Predictions of a model fitted to DFT for real and hypothetical materials (not calculations).

ZnMo₂O₇ [#4], Al at the Zn position, in the growth limit that most favours this defect by ML-r²SCAN with HSE06 band edges (remark: further charges may be stable) -> formation energy with the Fermi level at midgap 0.0 eV
HgZn2Se3 [Cc], N on Se's site by an ML model of the study of a defect (r²SCAN+rVV10, against HSE06's band edges, with one trapped carrier's self-interaction removed) (remark: further charges may be stable) -> energy of formation of the defect with the Fermi energy at the gap centre, in the growth limit that favours it 3.2 eV
Bi₂OS₂ [#129], N at the S position, in the growth limit that most favours this defect by ML-r²SCAN+rVV10 with HSE06 band edges (remark: further charges may be stable) -> formation energy with the Fermi level at midgap 2.9 eV
Mg₂CdSe₃ [#9], Ru at the Cd position by an ML model of the study of a defect (r²SCAN+rVV10, against HSE06's band edges) (remark: further charges may be stable) -> energy of formation of the defect with the Fermi energy at the gap centre, in the growth limit that favours it 2.2 eV
La₃InO₆ [#36], interstitial F by an ML model of the study of a defect (r²SCAN, against HSE06's band edges) (remark: further charges may be stable) -> energy of formation of the defect with the Fermi energy at the gap centre, in the growth limit that favours it 0.9 eV
SnP₂Se₆ [#146], Sn self-interstitial, in the growth limit that most favours this defect by ML-r²SCAN+rVV10 with HSE06 band edges (remark: further charges may be stable) -> formation energy with the Fermi level at midgap 0.8 eV
Rb₃YNp₂Te₆ [#12], Y vacancy defect, in the growth limit that most favours this defect by ML-r²SCAN+rVV10 with HSE06 band edges (remark: further charges may be stable) -> formation energy with the Fermi level at midgap 1.4 eV
Te₂Se [#186], F at the Se position, in the growth limit that most favours this defect by ML-r²SCAN+rVV10 with HSE06 band edges (remark: further charges may be stable) -> formation energy with the Fermi level at midgap 0.5 eV